{"compound": "non-crystalline Ge-Zr-Al-O (cation ratio Ge:Zr:Al = 58:24:18)", "method": "ML-r²SCAN with HSE06's shift", "remark": "a learned potential made the glass; this method failed a lab check", "predicted Tauc gap energy E_T [eV]": 5.03}
{"compound": "K3VO4", "space_group": "P213", "method": "ML-HSE06 with spin-orbit coupling", "predicted band gap [eV]": 5.65}
{"compound": "AcAlN2", "space_group": "P212121", "system": "interstitial H", "method": "ML-r²SCAN with HSE06 band edges", "remark": "further charges may be stable", "(0/+) CTL above the VBM [eV]": 2.41}
{"compound": "monoclinic La8RhOs2", "space_group": "C2/m", "method": "ML-r²SCAN", "bulk modulus [GPa]": 32.7}
{"compound": "CaMg3Fe8", "space_group": "R3m", "method": "ML-r²SCAN", "bulk modulus [GPa]": 86}
{"compound": "trigonal CdSn2Te3", "space_group": "P-3m1", "system": "(01-12) slab", "method": "ML-r²SCAN+rVV10", "surface formation energy [J m-2]": 0.35}
{"compound": "CdP2", "space_group": "C2/c", "system": "Cd migration by the vacancy mechanism, charge: 2, path: the easiest", "method": "ML-r²SCAN on a learned potential's paths", "activation energy for migration [eV]": 0.85}
{"compound": "non-crystalline Ta-Si-Nb-O (cation ratio Ta:Si:Nb = 86:9:5)", "method": "ML-r²SCAN", "remark": "a learned potential made the glass", "zero-frequency dielectric constant": 17.1}
{"compound": "non-crystalline Se-Ge-As-Si (15 at.% Ge, 15 at.% As and 14 at.% Si, balance Se)", "method": "ML-r²SCAN+D3", "remark": "a learned potential made the glass", "per-atom formation energy [eV atom⁻¹]": -0.21}
{"compound": "Mg0.9375Cd0.0625S/Mg0.8125Hg0.1875S interface (substrate: Hg0.1875Mg0.8125S(001))", "method": "ML-HSE06+SOC", "remark": "this method failed a lab check", "E_v(Cd0.0625Mg0.9375S) - E_v(Hg0.1875Mg0.8125S) [eV]": -0.38}
{"compound": "monoclinic Sr3Mo2PbSe4S6", "space_group": "C2", "system": "(001) slab", "method": "ML-r²SCAN+rVV10", "surface formation energy [J m-2]": 0.34}
{"compound": "tetragonal Ti5Mn4In", "space_group": "P4/mmm", "method": "ML-r²SCAN", "predicted band gap [eV]": 0.00}
{"compound": "Ca2MgPt2Al3", "space_group": "Cm", "method": "ML-PBEsol", "shear modulus G [GPa]": 37.2}
{"compound": "orthorhombic Na4SmTi3Co2B6", "space_group": "Cmm2", "method": "ML-r²SCAN+rVV10", "E_f [eV atom⁻¹]": -0.36}
{"compound": "monoclinic PtSiSb2", "space_group": "P21/c", "method": "ML-r²SCAN+rVV10", "predicted band gap [eV]": 0.00}
{"compound": "non-crystalline Se-Te-As (32 at.% Te and 7 at.% As, balance Se)", "method": "ML-r²SCAN", "remark": "a learned potential made the glass", "zero-frequency dielectric constant": 18.8}